These calculated values have been blurred a little, so none is exact.

Using approximate HSE06, we find that the E$_b$ (neutral pair from neutral constituents, positive means attraction) for the F–Zn complex (F$_\text{i}$–Zn$_\text{Ga}$) in hexagonal gallium(III) nitride (remark: Zn_Ga–F_i can rearrange into a lower defect; F_i can rearrange into a lower defect) is 1.11 eV.
What does approximate HSE06 give for the E$_b$ (neutral pair from neutral constituents, positive means attraction) of the vacancy–F complex (Va$_\text{O}$–F$_\text{O}$) in antiferrodistortive strontium titanium oxide (remark: sensitive to the host's soft mode; the perfect host can distort, which the reference lacks)? about -0.65 eV.
The short answer is that the approximate HSE06 E$_b$ (neutral pair from neutral constituents, positive means attraction) for the vacancy–F complex (Va$_\text{Cd}$–F$_\text{Te}$) in zinc-blende cadmium telluride is about 1.85 eV.
The E$_b$ (neutral pair from neutral constituents, positive means attraction) obtained with approximate HSE06 for the Sc–F complex (Sc$_\text{Ga}$–F$_\text{N}$) in wurtzite gallium(III) nitride (P6$_3$mc, #186) is 0.38 eV.
Estimated E$_b$ (neutral pair from neutral constituents, positive means attraction) for the Zn–C complex (Zn$_\text{Ga}$–C$_\text{O}$) in β-gallia (approximate HSE06): 1.59 eV.
Approximate HSE06 | the S–Cd complex (S$_\text{N}$–Cd$_\text{Ga}$) in wurtzite gallium(III) nitride | E$_b$ (neutral pair from neutral constituents, positive means attraction) | 3.5 eV
In this work, the E$_b$ (neutral pair from neutral constituents, positive means attraction) for the Y–N complex (Y$_\text{Zr}$–N$_\text{O}$) in m-zirconium oxide at the approximate HSE06 level is about 1.71 eV.
Modelling the Si–F complex (Si$_\text{Zn}$–F$_\text{O}$) in B4 zinc(II) oxide with approximate HSE06, one finds that the E$_b$ (neutral pair from neutral constituents, positive means attraction) is about -1.64 eV.
Note on the vacancy–Ca complex (Va$_\text{Al}$–Ca$_\text{Al}$) in sapphire (aluminium oxide) (remark: Ca_Al–v_Al(0) can rearrange into a lower defect; Ca_Al–v_Al can rearrange into a lower defect; v_Al can rearrange into a lower defect): E$_b$ (neutral pair from neutral constituents, positive means attraction) with approximate HSE06 is 1.51 eV.
If approximate HSE06 is used for F on O's site next to Ta on Sn's site in rutile SnO2 (P42/mnm), the resulting E$_b$ (neutral pair from neutral constituents, positive means attraction) is about -0.1 eV.
With approximate HSE06, the E$_b$ (neutral pair from neutral constituents, positive means attraction) for the Mg–Ge complex (Mg$_\text{Al}$–Ge$_\text{Al}$) in w-aluminum nitride is 5.10 eV.
Our approximate HSE06 estimate of the E$_b$ (neutral pair from neutral constituents, positive means attraction) for the Sn–Be complex (Sn$_\text{In}$–Be$_\text{Ga}$) in CuAu-I ordered InGaAs$_2$ (an ordered alloy) (remark: Be_Ga–Sn_In(0) can rearrange into a lower defect) is about 1.34 eV.
